Estimates, from a fitted model

# ML-estimated elastic stiffness constant C44 [GPa]; ML-estimated characteristic Debye temperature [kelvins]; ML-estimated room-temperature thermal conductivity [W/(m K)]
YCo<sub>3</sub>Ni<sub>2</sub>: 67 380 24
CNbV: 89 520 36
Br<sub>6</sub>Cs<sub>2</sub>S: 8.5 120 0.56
Mo<sub>5</sub>GeC<sub>2</sub>: 131 490 16
V<sub>2</sub>Fe<sub>2</sub>Ni<sub>2</sub>Mo: 106 420 12
RhSeV: 56 290 2.9
Sr(BrO<sub>3</sub>)<sub>2</sub> (strontium bromate): 17.0 260 1.6
NaCl<sub>0.92</sub>F<sub>0.08</sub>: 13.4 320 4.4
Mo<sub>3</sub>Sb<sub>6.42</sub>Te<sub>0.58</sub>: 68 280 3.8
Ba<sub>2</sub>Y<sub>3</sub>Br<sub>13</sub>: 9.5 170 0.52
HfTe: 107 280 5.0
Ba6Yb2Mo3O18: 54 360 2.0
F<sub>2</sub>: 1.66 160 2.3
hexagonal RbNiI<sub>3</sub> [P6<sub>3</sub>/mmc]: 4.04 120 0.66
Mn<sub>0.2</sub>Pt<sub>0.8</sub>: 108 270 40
cubic In<sub>7</sub>Mo<sub>3</sub> [Im-3m]: 60 270 5.8